Machine-learning estimates, not calculations

ML-estimated r²SCAN run on zinc-blende BN (F-43m), vacancy-assisted diffusion of substitutional Sr on B sites, -4 charge state finished: migration barrier = 3.73 eV
ML-predicted HSE run on α-Al2O3 (R-3c), Li on Al's site next to a vacancy of Al (remark: shallow levels aren't counted) finished: (−4/−5) transition level above the valence band = 2.96 eV
ML-predicted HSE run on monoclinic ZrO2 (P2_1/c), I dopant on an O site next to an Al dopant on a Zr site (remark: shallow levels aren't counted) finished: (0/−2) transition level above the valence band = 5 eV
estimated HSE run on bixbyite In2O3 (Ia-3), Ti dopant on an In site next to a P dopant on an O site finished: pairing energy (positive if bound) for P_{O}′ + Ti_{In}^{•} → (P_{O}-Ti_{In})^{×} = 0.65 eV
ML-HSE run on 4H-SiC (P63mc), P on C's site next to Sb on C's site finished: pairing energy (positive if bound) for neutral defects = -0.32 eV
ML-predicted HSE run on rutile SnO2 (P4_2/mnm), migration of the C interstitial, neutral finished: migration barrier = 1.76 eV
estimated HSE run on Si, Ni interstitial defect next to a Cl interstitial defect finished: pairing energy (positive if bound) for neutral defects = 0.32 eV
ML-estimated HSE run on m-HfO2, Co interstitial defect next to a Lu dopant on a Hf site finished: pairing energy (positive if bound) for Fermi level at the conduction band minimum = 0.02 eV
ML-estimated HSE run on CdTe, Ta dopant on a Cd site next to a Na dopant on a Cd site finished: pairing energy (positive if bound) for neutral defects = 1.83 eV
ML-HSE run on 2H-MoS2 (P63/mmc), La on Mo's site next to a vacancy of S finished: pairing energy (positive if bound) for Fermi level at the valence band maximum = 1.41 eV
estimated HSE run on ordered Hf0.5Zr0.5O2 (Pc), Si dopant on a Hf site next to a Li dopant on a Zr site, an ordered alloy (remark: shallow levels aren't counted) finished: (−1/−3) transition level above the valence band = 1.79 eV
surrogate r²SCAN run on diamond-cubic C (Fd-3m), migration of the Mg interstitial, neutral finished: migration barrier = 1.89 eV
estimated HSE run on InGaZnO4 (P2/m), F interstitial defect next to a Hf dopant on a Ga site, an ordered alloy finished: pairing energy (positive if bound) for Hf_{Ga}^{•} + F_{i}′ → (Hf_{Ga}-F_{i})^{×} = 0.78 eV
ML-estimated HSE run on β-Ga2O3 (C2/m), Cl interstitial defect next to a S dopant on an O site (remark: shallow levels aren't counted) finished: (+3/+1) transition level above the valence band = 1.41 eV
ML-estimated HSE run on GaN, K dopant on a Ga site next to a C dopant on a N site finished: pairing energy (positive if bound) for Fermi level in the middle of the gap = 0.01 eV
surrogate HSE run on tetragonal SrTiO3, Si dopant on an O site next to a Ba dopant on a Sr site finished: pairing energy (positive if bound) for neutral defects = -0.08 eV